Estimates for ideal, clean interfaces

formula, method, remark, W_sep [J/m2]
cubic CoSi2 (111)/cubic Rh (100) interface, ML-predicted r2SCAN+rVV10, -, 4.71
Cmcm CrB(010) on Pmmn Cu3Al(021), ML-predicted r2SCAN+rVV10, -, 3.47
hexagonal Os (10-11)/tetragonal TiAl (001) interface, ML-predicted r2SCAN+rVV10, -, 6.62
Nb (110) on top of bixbyite-type In2O3 (110), ML-predicted r2SCAN+rVV10, this method failed a lab check: a work of adhesion's change between two substrates, 3.29